Properties predicted by machine learning for real and hypothetical materials:

ML-r2SCAN with HSE06 band edges run on Cu2BeSnSe4 (I-4), Mg on Be's site, in the growth that favours it most (remark: further charges may be stable) finished: defect formation enthalpy with the Fermi energy at midgap = 0.15 eV
ML-r2SCAN with HSE06 band edges run on BiAlWO6 (P31c, trigonal), W on the Al site (WAl), Δμ at the growth limit of lowest defect ΔHf (remark: further charges may be stable) finished: defect formation enthalpy with the Fermi energy at midgap = -0.62 eV
an ML model of the study of a defect (r2SCAN, against HSE06's band edges) run on AgHg2BS4 (Pmn2_1, orthorhombic), substitutional F impurity at the S site (FS) (remark: further charges may be stable) finished: mid-gap defect formation energy in the most favourable chemical-potential limit = 0.51 eV
an ML model of the study of a defect (r2SCAN+rVV10, against HSE06's band edges) run on Na3SiTe3 (P2_1/c, monoclinic), H at an interstitial site (H_i) (remark: further charges may be stable) finished: mid-gap defect formation energy in the most favourable chemical-potential limit = 1.69 eV